{"formula": "Li-doped Al at 500 K", "xc": "ML-r2SCAN meta-GGA", "segregation free energy at grain boundaries (ΔF_seg) [eV]": -0.22}
{"formula": "Se-doped Mo at 550 K", "xc": "ML-r2SCAN meta-GGA", "segregation free energy at grain boundaries (ΔF_seg) [eV]": -1.49}
{"formula": "Be-doped Ti at 700 K", "xc": "ML-r2SCAN meta-GGA", "segregation free energy at grain boundaries (ΔF_seg) [eV]": -0.38}
{"formula": "Ba-doped Pd at 700 K", "xc": "ML-r2SCAN meta-GGA", "segregation free energy at grain boundaries (ΔF_seg) [eV]": -1.41}
{"formula": "Br-doped Ni at 650 K", "xc": "ML-r2SCAN meta-GGA", "segregation free energy at grain boundaries (ΔF_seg) [eV]": -1.26}
{"formula": "Mn in Ir at 700 K", "xc": "ML-r2SCAN meta-GGA", "segregation free energy at grain boundaries (ΔF_seg) [eV]": -0.15}
{"formula": "P-doped Rh at 650 K", "xc": "ML-r2SCAN meta-GGA", "segregation free energy at grain boundaries (ΔF_seg) [eV]": -1.47}
{"formula": "Li in an hcp Co matrix (T = 650 K)", "xc": "ML-r2SCAN meta-GGA", "segregation free energy at grain boundaries (ΔF_seg) [eV]": -0.19}